crystal, functional, remark, result
"Pnma SrGd₂O₄(001) with a P2₁/c TaON(100) overlayer, fit 2", ML-r2SCAN+rVV10 with HSE06 band edges, 4f levels left out, valence-band offset (film minus the substrate) 0.3 eV
amorphous Ni66Si34 oxide, ML-r2SCAN, a learned potential made the glass, total dielectric constant (electronic + ionic) 8